an ML model of a dielectric-dependent hybrid with spin–orbit coupling predicts that the β-Ga$_{1.5}$In$_{0.5}$O$_{3}$/β-Al$_{0.5}$In$_{0.25}$Ga$_{1.25}$O$_{3}$ heterojunction on β-Al$_{0.75}$In$_{0.25}$GaO$_{3}$($\bar{2}$01) (remark: this method failed a lab check) has a valence band offset of the first layer with respect to the second layer of 0.17 eV.

ML-r2SCAN+rVV10 predicts that Cs2CaCe2S6 in C2/m has a mean κ$_{lat}$ at 300 K with no phonon–isotope scattering (r2SCAN phonon BTE) of 1.95 W m⁻¹ K⁻¹.

ML-r²SCAN predicts that a (1 1 6) slab of tetragonal LaV$_{2}$Ge$_{2}$ in No. 139 has a surface energy per unit area of 1.44 J/m2.

ML-HSE06 predicts that orthorhombic NaCdF$_{3}$ in No. 18 has an estimated bandgap of 5.56 eV.

ML-r2SCAN+rVV10 gives La$_{2}$Si$_{2}$O$_{7}$(001) on a LaSb(100) substrate (remark: this method failed a lab check) an ideal work of separation (W$_{sep}$) of 0.88 J/m2.

ML-r2SCAN+rVV10 gives single-layer WSSe (S side down) contacted by Sb(0001) a work of adhesion W$_{adh}$ for rigid separation of 0.25 J/m2.

ML-r²SCAN gives a (1 0 0) slab of cubic Cu$_{24}$Pt$_{5}$ in No. 217 a surface energy per unit area of 1.69 J/m2.

ML-r2SCAN+rVV10 predicts that Tl(0001) on top of CaF$_{2}$(111) (fluorite structure) (remark: this method failed a lab check) has a separation work of 0.28 J/m2.

an ML model of the study of adsorption in HSE06+D4 (starting from r2SCAN's structures) predicts that the (001) surface of Mg3MoS4 in P-42m has a ΔE$_{ads}$(CO) at the HSE06-D4 level of -1.04 eV.

ML-DD-RSH-CAM gives Te vacancy in La3YTeWO7 in Pnma (remark: further charges may be stable) a (0/+1) donor level above the valence band of 1.39 eV.

ML-r2SCAN+rVV10 gives monoclinic KAcZrSiS$_{6}$ in No. 4 (remark: without LO-TO splitting) a top zone-centre optical mode of 562 cm^-1.

ML-r²SCAN predicts that orthorhombic Zn$_{3}$GaNi$_{4}$Pt$_{4}$ in No. 63 has a B$_{0}$ of 200 GPa.

ML-r²SCAN gives the (010) surface of Al6Zn24Si2Ni7Ir6 in Pm a surface energy per unit area of 1.38 J/m2.

ML-r²SCAN predicts that K4MgZnSn2 in C2/m has an electron effective mass m* of 0.59 m_e.

ML-r2SCAN+rVV10 predicts that Ni$_{2}$Si(001) on a Cs$_{2}$S$_{3}$(010) substrate (remark: this method failed a lab check) has an ideal work of separation (W$_{sep}$) of 1.15 J/m2.

ML-r²SCAN gives cubic LaTi$_{3}$ZnCd$_{2}$AgPt$_{2}$ in No. 225 an estimated bandgap of 0.00 eV.